Machine-learning estimates, not calculations

Formula	Space group	System	Method	Binding energy Eb (> 0 is attractive) for (S_C–Feᵢ)¹⁺ formed from S_C¹⁺ + Feᵢ⁰ [eV]
C	Fd-3m	S on C's site next to interstitial Fe	surrogate HSE06 hybrid DFT	1.63